According to ML-r2SCAN meta-GGA, amorphous SiO2/HfO2 with an oxide layer of 75% Sn and 25% C (remark: a learned potential made the glass; this method failed a lab check; the HfO2 is largely crystalline) has a ΔVt of -0.082 V. According to ML-r²SCAN+rVV10, amorphous In43Zn33Zr24 oxide (remark: a learned potential made the glass) has a Young's modulus of 108 GPa.